K$_{4}$MnNb$_{2}$Te$_{8}$ [P$\bar{1}$, #2] by ML-HSE06 → predicted energy band gap 1.31 eV
Mg$_{2}$Cd$_{3}$TeS$_{4}$ [Cmc2$_{1}$, #36] by ML-r2SCAN → K$_{0}$ 54 GPa
a-Si$_{0.64}$Lu$_{0.36}$O$_{1.82}$ by ML-r²SCAN+rVV10 (remark: a learned potential made the glass) → density 4.69 g/cm^3
MgPt$_{7}$Ge$_{2}$Bi$_{2}$ [I4/mmm, #139] by ML-r2SCAN → shear modulus 46.7 GPa
O-terminated diamond(100)/La$_{3}$Se$_{4}$ interface by ML-r²SCAN with HSE06 band edges (remark: this method failed a lab check) → electron Schottky barrier 3.18 eV
K4CuAs2S8 [P-1] by ML-r²SCAN+rVV10 → hole mass 7.1 m_e
Tl2PrBr5 [Pnma] by ML-r²SCAN+rVV10 → CBM effective mass 1.08 m_e
Cr$_{8}$InSi$_{6}$Ge [I4/mmm, #139] by ML-r2SCAN → shear modulus 100 GPa